Estimated by a model fitted to DFT

ML-predicted r2SCAN+rVV10 predicts that V(110)/C49-type HfSi2(111) (remark: this method has passed no lab check, and failed one on pairs that react) has a work of separation of 4.55 J/m². ML-predicted r2SCAN+rVV10 predicts that the tetragonal BaAu2O4(100)/orthorhombic RuAs2(010) interface has a work of separation of 2.29 J/m². ML-predicted r2SCAN+rVV10 predicts that P63/mmc Ru(10-10) on Pm-3m MgAg(100) has a work of separation of 3.07 J/m². ML-predicted r2SCAN+rVV10 predicts that the hexagonal Ta5N6(0001)/hexagonal Re(10-11) interface has a work of separation of 3.24 J/m².